Properties predicted by machine learning:

At the ML-HSE06 level, a substitutional La impurity at the Ba site in Ba4Bi2O (space group I4mm, #107) (remark: further charges may be stable) shows a transition level above valence band (+1/0) of 1.1 eV.

According to ML-r²SCAN+rVV10 with HSE06 band edges, a substitutional La impurity at the Sr site in Sr2Al5InAs2Se8 (space group Cmcm, #63) (remark: further charges may be stable) has a transition level above valence band (+1/0) of 2.2 eV.

At the ML-DD-RSH-CAM level, an O vacancy in CaAs2Pb3N2O6 (space group P1, #1) (remark: further charges may be stable) shows a transition level above valence band (+1/0) of 1.6 eV.

According to ML-r²SCAN with HSE06 band edges, Ga on Li's site in LiGa(SO4)2 (space group C2/m) (remark: further charges may be stable) has a transition level above valence band (+1/0) of 3.5 eV.